# Learned estimates of DFT results for known or invented materials (not first-principles results)

crystalline CdNb–amorphous ZrO2 interface | ML-r2SCAN (remark: a learned potential made the glass) | unrelaxed W_sep: 2.19 J/m2
Co3Ru–amorphous SiO2 interface | ML-r2SCAN (remark: a learned potential made the glass) | unrelaxed W_sep: 0.94 J/m2
Cr3Ru–amorphous HfO2 interface, with 4.5 interfacial O atoms per nm² | ML-r2SCAN (remark: a learned potential made the glass) | unrelaxed W_sep: 2.90 J/m2
Y3W–amorphous HfO2 interface | ML-r2SCAN (remark: a learned potential made the glass) | unrelaxed W_sep: 3.57 J/m2
Mn–amorphous SiO2 interface | ML-r2SCAN (remark: a learned potential made the glass) | unrelaxed W_sep: 1.37 J/m2
Hf3Bi on amorphous SiO2 | ML-r2SCAN (remark: a learned potential made the glass) | unrelaxed W_sep: 0.84 J/m2
crystalline CrWN2–amorphous Al2O3 interface, with 2 interfacial O atoms per nm² | ML-r2SCAN (remark: a learned potential made the glass) | unrelaxed W_sep: 2.48 J/m2
Ru3Sn–amorphous ZrO2 interface | ML-r2SCAN (remark: a learned potential made the glass) | unrelaxed W_sep: 0.80 J/m2